Machine-learning estimates, not calculations

formula	symmetry	case	theory	remark	result
HfO4Zr	Pc	Ca(Hf)-Mg(Zr), modeled as an ordered alloy	surrogate DFT-HSE06	shallow levels aren't counted	E(+/0) - E_VBM 0.67 eV
rutile O2Ti	-	Ba(Ti)-Ta(Ti)	surrogate DFT-HSE06	shallow levels aren't counted	E(-/2-) - E_VBM 3.28 eV
3C-CSi	-	Bi(Si)-F(i)	ML-estimated DFT-HSE06	shallow levels aren't counted	E(2+/0) - E_VBM 0.26 eV
N2OSi2	Cmc21	C(N)-Ca(Si)	ML-estimated DFT-HSE06	shallow levels aren't counted	E(-/2-) - E_VBM 3.11 eV
zincite (OZn)	-	F(O)-Ni(i)	ML-predicted DFT-HSE06	shallow levels aren't counted	E(2+/+) - E_VBM 1.58 eV
cuprite Cu2O	-	Nb(Cu)-Ni(i)	surrogate DFT-HSE06	shallow levels aren't counted	E(+/0) - E_VBM 1.55 eV
monoclinic ZrO2	P21/c	Ba on Zr's site next to Nb on Zr's site	ML-DFT-HSE06	shallow levels aren't counted	E(2+/+) - E_VBM 0.54 eV
wurtzite AlN	-	C(Al)-Ti(Al)	surrogate DFT-HSE06	shallow levels aren't counted	acceptor ionization energy (0/-) 4.03 eV
CuAu-type As2GaIn	-	Cu(Ga)-Na(Ga), modeled as an ordered alloy	estimated DFT-HSE06	shallow levels aren't counted	E(-/2-) - E_VBM 0.3 eV
alpha-quartz GeO2	P3121	Ga(O)-P(O)	ML-DFT-HSE06	shallow levels aren't counted	E(3+/2+) - E_VBM 1.22 eV
monoclinic HfO2	P21/c	interstitial H next to interstitial Li	estimated DFT-HSE06	shallow levels aren't counted	E(0/2-) - E_VBM 5.69 eV
cassiterite (O2Sn)	-	Cu(Sn)-S(O)	estimated DFT-HSE06	shallow levels aren't counted	E(+/-) - E_VBM 1.89 eV
zinc-blende SiGe	F-43m	Pd on Si's site next to interstitial Cu, an ordered alloy	estimated DFT-HSE06	shallow levels aren't counted	acceptor ionization energy (0/-) 0.7 eV
low quartz (O2Si)	-	B(Si)-V(Si)	estimated DFT-HSE06	shallow levels aren't counted	E(-/2-) - E_VBM 4.82 eV
beta-N4Si3	P63/m	B(Si)-Cd(Si)	ML-DFT-HSE06	shallow levels aren't counted	E(-/2-) - E_VBM 1.6 eV
tetragonal O3SrTi	I4/mcm	Si(Ti)-V(Ti)	surrogate DFT-HSE06	shallow levels aren't counted	E(0/4-) - E_VBM 1.24 eV
sapphire (Al2O3)	-	Be(Al)-Si(Al)	ML-DFT-HSE06	shallow levels aren't counted	E(+/0) - E_VBM 0.78 eV
hexagonal La2O3	P-3m1	C on O's site next to Y on La's site	ML-DFT-HSE06	shallow levels aren't counted	E(4+/2+) - E_VBM 2.91 eV
diamond (C)	-	Ga(C)-C(i)	estimated DFT-HSE06	shallow levels aren't counted	E(-/2-) - E_VBM 4.3 eV
tungstenite (S2W)	P63/mmc	In(W)-Li(W)	estimated DFT-HSE06	shallow levels aren't counted	E(2-/3-) - E_VBM 1.07 eV
zinc-blende GaAs	F-43m	Se on As's site next to a vacancy of Ga	ML-predicted DFT-HSE06	shallow levels aren't counted	acceptor ionization energy (0/-) 0.23 eV
fluorite CaF2	-	La(Ca)-Zn(Ca)	ML-DFT-HSE06	shallow levels aren't counted	E(+/-) - E_VBM 7.68 eV
cubic Y2O3	Ia-3	C on O's site next to Y on O's site	ML-DFT-HSE06	shallow levels aren't counted	E(5+/3+) - E_VBM 1.99 eV
cubic InP	F-43m	Se(P)-Zr(In)	surrogate DFT-HSE06	shallow levels aren't counted	E(2+/0) - E_VBM 1.33 eV